Surrogate-model predictions

crystal  system  method  remark  (+/0) CTL above the VBM [eV]
monoclinic HfO2  V_O–Na_i  surrogate hybrid DFT (HSE06)  shallow levels aren't counted  4.79